Read every value below as a machine-learned estimate of what the stated method would give, not as a calculation or measurement. Some random noise has been added.

This section concerns one C atom in an interstitial position at the Ge(001) face beneath a layer of Hf2Si (remark: an idealized interface), whose interfacial segregation energy in ML-predicted r2SCAN is -4.67 eV.
For the binding energy (cost of moving the two defects far apart, all species neutral) of monolayer WS2 containing an extra C atom on the monolayer and N at a site normally held by S as nearest neighbours, ML-predicted HSE06 yields about 1.5 eV.
The entry for a Mn(i)-Cu(i) pair in Ge records the ML-predicted HSE06 pair binding energy (neutral defects, isolated defects minus complex) as 0.80 eV.
For interstitial Na held at a monovacancy with four Sn substituted in its first shell in Ge (remark: all defects neutral), the binding energy of the added interstitial expected from ML-predicted HSE06 is 0.6 eV.
The interstitial trapping energy for diamond-cubic germanium (Fd-3m) containing the Ta interstitial attached to the AsV cluster (remark: all defects neutral), according to ML-predicted HSE06, is 3.08 eV.
Within ML-predicted r2SCAN, the energy of segregation (dopant at the optimal interface site minus dopant in the semiconductor) for the W_i defect in the interfacial region of YGa6/Si(001) (remark: an idealized interface) comes to -1.34 eV.
Within ML-predicted HSE06, the E<sub>bind</sub> (neutral defects, energy cost of separating the pair) for Br on O's site next to P on O's site in α-Al2O3 (R-3c) comes to 4.74 eV.
Checked the ML-predicted r2SCAN best-site segregation energy for the Hf_i defect at the Si(110) face beneath a layer of ScNi2Ga (remark: an idealized interface) and got -2.94 eV.
Checked the ML-predicted HSE06 binding energy (neutral defects, positive = bound) for the oxygen–carbon complex (O_i–C_Sc) in C-type Sc2O3 and got 4.6 eV.
Entry for the complex formed when an extra Mo atom between lattice sites joins a dopant-vacancy complex of composition S3V in silicon (Si): ML-predicted HSE06 interstitial detachment energy (cost of moving the added interstitial far from the cluster, all species neutral) = 1.70 eV.
